Output of a DFT surrogate for possibly hypothetical materials

| formula | space group | method | RMS Fermi velocity [×10⁵ m/s] |
|---|---|---|---|
| Y8Zn2Ga | C2/m | ML-r²SCAN | 2.23 |
| BaCaCd2Ta4 | R-3m, rhombohedral | ML-r²SCAN | 3.42 |
| Ca2HfPt4Si3 | P-4m2, tetragonal | ML-r²SCAN | 3.93 |
| PaIn2 | Pnma | ML-r²SCAN | 2.86 |
| Mg3Pd12Sn | P4/mmm, tetragonal | ML-r²SCAN | 3.49 |
| SrCaGaAl | Amm2, orthorhombic | ML-r²SCAN | 4.27 |
| Mn3Ir2SnIn3 | P-62m, hexagonal | ML-r²SCAN | 4.81 |
| AgAu3Zn4 | R-3m, rhombohedral | ML-r²SCAN | 14.1 |
| ordered TiSn0.125Si0.875 | P-1, triclinic | ML-r²SCAN | 3.05 |
| Ag3Sn3Ge2 | Cmcm | ML-r²SCAN | 7.77 |
| Cs | Cmcm | ML-r²SCAN | 5.02 |
| La2C3 | Pnna, orthorhombic | ML-r2SCAN+rVV10 | 3.17 |
| La4SbAsO2 | P2/m, monoclinic | ML-r2SCAN+rVV10 | 3.90 |
| Zr2Pd4Au3 | C2/m, monoclinic | ML-r²SCAN | 4.41 |
| NiNbB4 | Pbam | ML-r²SCAN | 3.40 |
| Y6Al15Co3Ge2C3 | Pmm2, orthorhombic | ML-r²SCAN | 3.98 |